| Crystal | Symmetry | System | Method | Remark | Result |
|---|---|---|---|---|---|
| melt-quenched amorphous (Zr0.5Hf0.28Si0.22)O2 | - | - | ML-DFT (r2SCAN) | a learned potential made the glass | static dielectric constant 17 |
| Mg2NF(001) on top of MoSe2(0001), coincidence cell 2 | - | - | ML-r²SCAN+rVV10 with HSE06 band edges | - | barrier height for holes going from Mg2NF to MoSe2 0.2 eV |
| monoclinic Sc2RuIr2 | No. 12 | - | ML-DFT (r2SCAN) | - | bulk resistivity at room temperature 41 μΩ-cm |
| Ca6NiAg3Au2 | R-3 | - | ML-DFT (r2SCAN) | - | incompressibility 44 GPa |
| rhombohedral MgMn12As7P3 | No. 160 | - | ML-DFT (r2SCAN) | - | plasma frequency 1.7 eV |
| Ta(100) on Nd2O2Se(0001) | - | - | ML-r²SCAN+rVV10 | this method failed a lab check | ideal work of separation 2.0 J m-2 |
| tetragonal Fe5InSi | No. 123 | - | ML-PBEsol + spin-orbit coupling | - | bulk resistivity at room temperature 25 μΩ-cm |
| tetragonal Mg5PdAg4 | No. 123 | - | ML-DFT (r2SCAN) | - | plasma frequency 7.8 eV |
| monolayer Bi2Te3 on As(01-12) | - | - | ML-r²SCAN+rVV10 with HSE06 band edges | this method failed a lab check | n-type Schottky barrier height -0.5 eV |
| orthorhombic LaInN2 | No. 19 | - | ML-DFT (r2SCAN) | without LO-TO splitting | maximum zone-center phonon frequency (no LO-TO splitting) 590 1/cm |
| monoclinic Cs3B5O8(OH)2 | No. 5 | - | ML-r²SCANh | without LO-TO splitting | maximum zone-center phonon frequency (no LO-TO splitting) 3050 1/cm |
| rhombohedral Mg10Al7GaSi32Pd12 | No. 166 | (01-15) facet | ML-DFT (r2SCAN) | - | work function Φ 4.4 eV |
| orthorhombic LuYAl2O6 | No. 26 | H interstitial defect | an ML model of the study of a defect (r²SCAN, against HSE06's band edges) | further charges may be stable | ΔH_f of the defect at E_F = E_VBM + E_g/2 in its most favorable growth limit 2.4 eV |
| hexagonal ZnAlGeN3 | No. 169 | - | ML-hybrid DFT (HSE06) | - | predicted E_g 3.7 eV |
| tetragonal Ag2MgCd4GeTe8 | No. 119 | (116) facet | ML-r²SCAN+rVV10 | - | ionisation energy 5.4 eV |
| a-W-B-Nb (13 at.% B and 6 at.% Nb, balance W) | - | - | ML-DFT (r2SCAN) | a learned potential made the glass | ΔE_form 0.3 eV atom⁻¹ |
| monoclinic Rh5Ge4 | No. 11 | (110) facet | ML-DFT (r2SCAN) | - | work function Φ 4.7 eV |
| monoclinic RbKMgCl4 | No. 11 | - | ML-r²SCAN+rVV10 | - | electron effective mass m* 0.4 m_e |
| K0.5Ag0.5Nb0.5Sb0.5O3/KNbO3 on PbZr0.75Sn0.25O3(001) | - | - | an ML model of a dielectric-dependent hybrid + spin-orbit coupling | this method failed a lab check | barrier height for holes going from K0.5Ag0.5Nb0.5Sb0.5O3 to KNbO3 -0.2 eV |
| Pb(111)/rock salt-structured KBr(110) stack | - | - | ML-r²SCAN+rVV10 with HSE06 band edges | - | n-type Schottky barrier height 2.4 eV |
| face-centered cubic gold | - | dilute Si impurity | ML-DFT (r2SCAN) | - | solution energy relative to the elemental solute 1.0 eV |
| triclinic Ca3Al4O9 | No. 2 | (121) facet | ML-DFT (r2SCAN) | - | ionisation energy 5.7 eV |
| monoclinic BaSr2Be2Ge2N6 | No. 12 | (11-2) facet | ML-DFT (r2SCAN) | - | ionisation energy 3.4 eV |
| rhombohedral Cs2Rb2BeSb2 | No. 166 | - | ML-hybrid DFT (HSE06) | - | electronic part of the relative permittivity (ε_el) 4.7 |
| monoclinic Ba6Th3Si4Ge4 | No. 14 | - | ML-DFT (r2SCAN) | - | G 25 GPa |
| TaMoN/GaN(0001) contact | - | - | ML-r²SCAN with HSE06 band edges | this method failed a lab check | n-type Schottky barrier height 0.6 eV |
| YSb3S6 | Pmn21 | P on S's site | ML-hybrid DFT (HSE06) | further charges may be stable | (+/0) charge transition level above the VBM 0.5 eV |
| 1L-GeS/Ir(111) | - | - | ML-r²SCAN+rVV10 with HSE06 band edges | this method failed a lab check | n-type Schottky barrier height 1.0 eV |
| melt-quenched amorphous Hf29.4Zr5.2O58.3N7.2 | - | - | ML-r²SCAN with HSE06's shift | a learned potential made the glass; this method failed a lab check | predicted optical band gap (Tauc) 4.2 eV |
| Rb3MgAg3P6S19 | Pc | - | an ML model of an optimally tuned hybrid with spin-orbit coupling | - | predicted E_g 4.0 eV |
| LaRh2(110)/cubic CuI(110) contact | - | - | ML-r²SCAN+rVV10 with HSE06 band edges | this method failed a lab check | n-type Schottky barrier height 1.5 eV |
| monoclinic Na4PdIn3O8 | No. 12 | - | ML-r²SCANh | - | ε_s 10 |